compound & space group & theory & result \\
\hline
H$_6$O$_6$Rb$_2$Sn & R$\bar{3}$ & ML-r²SCAN & optical dielectric constant 2.57 \\
AgAs$_2$Li$_5$ & C222$_1$ & ML-r²SCAN & electronic dielectric permittivity ε$_{el}$ (r2SCAN meta-GGA) 8.7 \\
Cl$_6$Cs$_4$Mg & R$\bar{3}$c & ML-r²SCAN & electronic dielectric permittivity ε$_{el}$ (r2SCAN meta-GGA) 2.57 \\
Ac$_3$N$_3$O$_8$Zr$_4$ & Pmn2$_1$ & ML-HSE & optical dielectric constant 5.20 \\